- Zr(0001) deposited on β-gallia-type Ga2O3(100): ML-r²SCAN+rVV10 with HSE06 band edges barrier height ΦBn 0.12 eV
- Ti(0001) deposited on NaTaO3(010): ML-r²SCAN+rVV10 with HSE06 band edges barrier height ΦBn 0.07 eV
- Sn(100) deposited on LaInO3(001): ML-r²SCAN+rVV10 with HSE06 band edges barrier height ΦBn 1.35 eV
- Cr(110) on KCl(110) (rock salt structure): ML-r²SCAN+rVV10 with HSE06 band edges barrier height ΦBn 1.65 eV
- Au(001) deposited on SnO(001): ML-r²SCAN+rVV10 with HSE06 band edges barrier height ΦBn -0.26 eV
- CuAu(101) deposited on diamond-type C(110): ML-r²SCAN+rVV10 with HSE06 band edges barrier height ΦBn 4.04 eV
- Hf(0001) on LiGaO2(010) (β-NaFeO2 structure): ML-r²SCAN+rVV10 with HSE06 band edges barrier height ΦBn 0.73 eV
- Cd(0001) deposited on quartz-type SiO2(0001): ML-r²SCAN+rVV10 with HSE06 band edges barrier height ΦBn 1.91 eV